# Predictions of a model fitted to DFT

KTaₓNb₁₋ₓO₃ (x = 0.5)/KSbO₃ interface on a (001) KNbO₃ substrate | an ML model of a dielectric-dependent hybrid+SOC (remark: this method failed a lab check) | valence band offset ΔEv (positive if lower in KSbO₃) 0.19 eV
vanadium sulfide (V₅S₈) in F-43m, (100) surface plane | ML-RPBE | adsorption energy of atomic hydrogen at the GGA-RPBE level 0.08 eV
Ge2Se3O in P-6m2, O and Se on each other's sites, charge: 0 | ML-r²SCAN+rVV10 | energy cost of swapping two nearby atoms 0.73 eV
Na₂VS₂NO₁₀ in P-1 | ML-r²SCAN+rVV10 | effective mass of electrons 14.2 m₀
H in Cu at 900 K | ML-DFT (r2SCAN) | grain boundary segregation free energy -0.19 eV
H31C27Br2N3O13 in P-6 | ML-DFT (r2SCAN) | effective mass of electrons 15.4 m₀
strontium iron oxide (Sr₃Fe₂O₅) in Immm, (103) surface plane, from the bulk band edges | ML-r²SCAN+U | E_vac − E_VBM 3.39 eV
Sr-Rh-Al compound Sr₂RhAl₂ in R-3m | ML-DFT (r2SCAN) | heat of formation -0.49 eV atom⁻¹
cesium sodium indium iodide (Cs₂NaInI₆) in Fm-3m | ML-DFT (r2SCAN) | clamped-ion permittivity ε∞ computed with the r2SCAN functional 3.86
LiBiOS in P-1 | ML-r²SCAN+rVV10 | shear modulus μ 21.5 GPa
holmium manganese germanide (HoMnGe) in I4mm, (105) surface plane | ML-DFT (r2SCAN) | surface energy σ 1.34 J m⁻²
scandium titanium oxide (Sc₃TiO₆) in R3, (0001) surface plane, from the bulk band edges | ML-DFT (r2SCAN) | E_vac − E_VBM 3.54 eV
sodium lithium tin oxide (Na₄Li₂SnO₅) in I4mm | ML-DFT (r2SCAN) | ε(0) 8.7
strontium palladium silicide (SrPdSi) in P2₁3, (502) surface plane | ML-DFT (r2SCAN) | surface energy σ 1.11 J m⁻²
WSi₂(110)/monolayer SnSe | ML-r²SCAN+rVV10 | unrelaxed work of adhesion 1.54 J m⁻²
Ag₂HgSnTe₃S in Cm, lanthanum at the mercury position | ML-DD-RSH-CAM (remark: further charges may be stable) | donor level (0/+) above Ev 0.63 eV